These calculated values have been blurred a little, so none is exact.

For YOBr on SnSe2, approximate r²SCAN+rVV10 with HSE06 band edges gives the electron barrier from the lower sheet into the upper as 2.5 eV.
At the approximate DFT-HSE06 level, the top of the highest hop in which the guest moves for diffusion of zirconium-site indium via zirconium vacancies in monoclinic zirconium(IV) oxide (-5 charge state) (remark: The guest and the vacancy have formal charges of one sign, so they may repel, and be kept together only by the definition) is about 1.9 eV.
Modelling SiGe (110) with a NaCl (110) overlayer with approximate r²SCAN+rVV10 with HSE06 band edges, one finds that the valence offset (film less substrate) is -4.81 eV.
The approximate r²SCAN+rVV10 with HSE06 band edges value of the hole barrier from the lower sheet into the upper for a bilayer with ZrS2 on top of ZrSSe (remark: this method failed a lab check: barrier for holes) is 1.03 eV.
As for Cr in Ti at 450 K, the free energy of segregation to grain boundaries with approximate DFT-r2SCAN comes out at -0.13 eV.
Estimated work of separation for Pb (111)/Nb2O5 (111) (remark: this method failed a lab check: a work of adhesion's change between two substrates) (approximate r²SCAN+rVV10): 0.12 J/m².
The value we adopt for the approximate DFT-HSE06 partition energy (inside Si0.5Ge0.5 less inside Si) of tellurium substituted for germanium or silicon at the interface of Si0.5Ge0.5 grown on Si(110) (1.19×10¹⁴ atoms/cm²) (remark: the alloy is an ordered stand-in) is about -0.2 eV.
For the hole barrier for HfB2 on GaSb(110) (remark: this method failed a lab check: a barrier's change between two contacts on one III–V crystal; this method failed a lab check: a barrier's change between two nitrides or other such compounds on Si or Ge), the approximate r²SCAN with HSE06 band edges value is 0.91 eV.
For a bilayer with HfS3 on top of Bi2Te2S, the approximate r²SCAN+rVV10 with HSE06 band edges electron barrier from the lower sheet into the upper is 0.46 eV.
The entry for a vacancy on the boron sublattice adjacent to a silicon atom occupying a boron lattice site in h-boron nitride (remark: Si_B–v_B(+1) has rearranged away from the named sites) records the approximate DFT-HSE06 transition level above valence band (+1/0) as 1.23 eV.
Question: For cobalt containing dissolved iodine at 750 kelvin, what is the segregation energy at the deepest site in approximate DFT-r2SCAN? Answer: -1.41 eV.
